Compound	Symmetry	Case	Theory	Surface energy [J/m2]
GeNi2	Fd-3m, cubic	(110)-oriented surface	ML-r²SCAN+rVV10	1.8
intermetallic Fe4Zn15Rh	P4/mmm, tetragonal	(001)-oriented surface	ML-DFT (r2SCAN)	1.3